Surrogate-model predictions

ZrRuIrCo in No. 47 by ML-HSEsol => estimated E_gap 0.00 eV
Cs2NaAs3O9 in No. 176 by ML-G0W0 with spin-orbit coupling => estimated E_gap 6.96 eV
Ba14Rh3Be2H11 in No. 107 by ML-HSE06 hybrid DFT => estimated E_gap 0.00 eV
CsNb3SBr7 in I4/mmm by ML-HSE06 hybrid DFT => estimated E_gap 0.54 eV
RaIn2Si3S5O5 in P21/m by ML-HSE06 hybrid DFT => estimated E_gap 3.52 eV
HfTa63N64 in No. 225 by ML-HSE06 hybrid DFT => estimated E_gap 0.00 eV
Na3PdRh3S8 in No. 166 by ML-DD-r2SCANH with spin-orbit coupling => estimated E_gap 1.42 eV
Sc5MgNi4 in P-62m by ML-HSE06 hybrid DFT => estimated E_gap 0.00 eV